# Surrogate-model predictions for real and hypothetical materials

Within ML-r²SCAN+rVV10 with HSE06 band edges, P42/mnm MgF2(100) on P63/mmc WSe2(0001) is found to have a barrier height for holes going from MgF<sub>2</sub> to WSe<sub>2</sub> of -6.22 eV.

Within ML-r²SCAN+rVV10, the (001) surface of Ba8RhAg2 (C2/m) is found to have a work function of 2.42 eV.